These calculated values have been blurred a little, so none is exact

| formula | symmetry | system | functional | remark | result |
|---|---|---|---|---|---|
| rhombohedral lanthanum aluminate | - | Ar hopping between interstitial positions, net charge 0 | approximate HSE06 | - | ΔE_m for 3D migration 1.07 eV |
| AlN | P63mc | Ge migration by the interstitial mechanism, wurtzite, charge +4 | approximate r2SCAN | In r2SCAN a form with the displaced host atom further from the guest, or the host further rearranged, lies up to 0.5 eV below the lowest compact form | ΔE_m for migration in the (0 0 1) plane 2.25 eV |
| hexagonal lanthanum oxide | - | Cu hopping between interstitial positions, doubly positive, unpaired electrons: 1 | approximate r2SCAN | The lowest form's or the saddle's largest moves, in the smaller cell and then in HSE06, add up to over 0.8 Å, so HSE06's value is less sure | ΔE_m for migration in the (0 0 1) plane 0.9 eV |
| 4H-silicon carbide | - | Mn hopping between interstitial positions, singly positive | approximate r2SCAN | The lowest form's or the saddle's largest moves, in the smaller cell and then in HSE06, add up to over 0.8 Å, so HSE06's value is less sure; At the highest saddle the closed shell isn't the lowest electronic state; If the spin changes on the way, to 2 unpaired electrons, the barrier in r2SCAN in the smaller cell could be as low as 3.01 eV; If the spin changes on the way, to 4 unpaired electrons, the barrier in r2SCAN could be as low as 2.41 eV; If the spin changes on the way, to 4 unpaired electrons, the barrier in HSE06 could be as low as 2.28 eV | ΔE_m for migration in the (0 0 1) plane 3.49 eV |